Machine-learning estimates, not calculations

estimated r2SCAN+rVV10 predicts that P-3m1 Mg3Sb2(0001) on P-3m1 CaZn2P2(10-11) has a work of separation of 0.87 J/m².
estimated r2SCAN+rVV10 predicts that C2/m As2Te3(100) on I-42d AgAlS2(110) has a work of separation of 0.41 J/m².
estimated r2SCAN+rVV10 gives orthorhombic BaPd(010) on cubic RbF(100) (remark: this method failed a lab check: work of separation) a work of separation of 0.31 J/m².
estimated r2SCAN+rVV10 gives tetragonal ZnGa2S4(100) on tetragonal Mg2NF(101) a work of separation of 0.45 J/m².
estimated r2SCAN+rVV10 gives cubic V(110) on hexagonal SrCuAs(11-20) (remark: this method failed a lab check: work of separation) a work of separation of 2.42 J/m².
estimated r2SCAN+rVV10 gives P21/c TaON(11-1) on Pnma SrZnO2(101) a work of separation of 1.44 J/m².
estimated r2SCAN+rVV10 gives hexagonal Hf(10-10) on tetragonal Ni3P(110) a work of separation of 4 J/m².
estimated r2SCAN+rVV10 predicts that hexagonal SrAg5(11-21) on monoclinic GdTaO4(001) (remark: this method failed a lab check: work of separation) has a work of separation of 1.07 J/m².
estimated r2SCAN+rVV10 gives Pnma LaRhO3(100) on Pnma YScO3(100) a work of separation of 3.35 J/m².
estimated r2SCAN+rVV10 gives tetragonal YB4(001) on hexagonal CdS(11-20) (remark: this method failed a lab check: work of separation) a work of separation of 2.14 J/m².
estimated r2SCAN+rVV10 predicts that orthorhombic TiGe2(111) on orthorhombic NiSi(001) has a work of separation of 2.22 J/m².
estimated r2SCAN+rVV10 gives trigonal Ti2O(01-11) on cubic YPt2(110) a work of separation of 3.22 J/m².
estimated r2SCAN+rVV10 predicts that tetragonal Ba2SnO4(001) on hexagonal CdSe(10-10) has a work of separation of 0.59 J/m².
estimated r2SCAN+rVV10 gives cubic CoGa(110) on hexagonal InN(11-20) (remark: this method failed a lab check: work of separation) a work of separation of 1.81 J/m².
estimated r2SCAN+rVV10 predicts that Pm-3m ScRh3(111) on Fm-3m Rh(111) has a work of separation of 5.03 J/m².
estimated r2SCAN+rVV10 gives tetragonal TaRu(111) on tetragonal InGaSb2(100) [zincblende (110)] (remark: this method failed a lab check: work of separation) a work of separation of 3.06 J/m².
estimated r2SCAN+rVV10 predicts that tetragonal Bi2OS2(001) on orthorhombic Te2SO7(010) has a work of separation of 0.16 J/m².
estimated r2SCAN+rVV10 gives cubic PtSn2(110) on tetragonal MoO2(100) a work of separation of 0.62 J/m².
estimated r2SCAN+rVV10 gives monoclinic MoO2(10-1) on cubic ScPd3(110) a work of separation of 1.89 J/m².
estimated r2SCAN+rVV10 predicts that cubic Ag(111) on hexagonal Ni3N(0001) has a work of separation of 2.97 J/m².
estimated r2SCAN+rVV10 predicts that tetragonal RuO2(110) on hexagonal MoTe2(0001) (remark: this method failed a lab check: work of separation) has a work of separation of 0.52 J/m².
estimated r2SCAN+rVV10 gives cubic LiTl(110) on orthorhombic SrZnO2(001) (remark: this method failed a lab check: work of separation) a work of separation of 1.34 J/m².
estimated r2SCAN+rVV10 predicts that Pnma Cr3C2(001) on Fm-3m LiF(100) (remark: this method failed a lab check: work of separation) has a work of separation of 0.87 J/m².
estimated r2SCAN+rVV10 gives cubic Li3Sb(111) on rhombohedral Ba2PCl(0001) a work of separation of 0.42 J/m².
estimated r2SCAN+rVV10 gives cubic YbIn(110) on hexagonal BaAg5(11-21) a work of separation of 1.7 J/m².
estimated r2SCAN+rVV10 predicts that Bi(0001)/β-silicon nitride-type Si3N4(0001) (remark: this method failed its lab check) has a work of separation of 0.49 J/m².
estimated r2SCAN+rVV10 predicts that P-3m1 HfTe2(0001) on P4/nmm LaOCl(001) (remark: this method failed a lab check: work of separation) has a work of separation of 0.22 J/m².
estimated r2SCAN+rVV10 predicts that cubic NbRh3(110) on cubic SrPd2(100) has a work of separation of 3.11 J/m².
estimated r2SCAN+rVV10 gives Fm-3m Th(100) on Pm-3m ScAl3(111) a work of separation of 2.34 J/m².
estimated r2SCAN+rVV10 predicts that Cu3Au(111) on Sr-ended SrZrO3(010) (orthorhombic perovskite structure) (remark: this method failed a lab check: a work of adhesion's change between two substrates) has a work of separation of 0.95 J/m².
estimated r2SCAN+rVV10 gives cubic ZrRh3(111) on cubic Pd(110) a work of separation of 3.87 J/m².
estimated r2SCAN+rVV10 predicts that orthorhombic Ni2Si(001) on hexagonal Ti(0001) has a work of separation of 4.82 J/m².